compound & space group & theory & electron DOS mass mde [m0] \\
\hline
NaHF2 & Pnnm & ML-DFT-r2SCAN & 0.59 \\
CdAl2SnS6 & C2/c & ML-r²SCAN+rVV10 & 0.44 \\
ThZrSnSe6 & P-3c1 & ML-r²SCAN+rVV10 & 0.72 \\
Cs2Ge2UTe6 & C2/m & ML-r²SCAN+rVV10 & 10.0 \\
KNa3Li2P2 & Pm & ML-DFT-r2SCAN & 0.206 \\
CuFeTiO4 & Imma & ML-DFT-r2SCAN & 4.2 \\
C15H6F4INO & P21 & ML-DFT-r2SCAN & 7.6 \\
Cu2HgAsTe4 & Cc & ML-r²SCAN+rVV10 & 0.84 \\
MnSnS4 & P2/m & ML-r²SCAN+rVV10 & 1.88 \\
Ba2YAgSe4 & P2/m & ML-r²SCAN+rVV10 & 0.65 \\
C17H17VO3 & P21/m & ML-r²SCAN+rVV10 & 13.3 \\
Na3Li2I3Cl2 & Fdd2 & ML-r²SCAN+rVV10 & 0.37 \\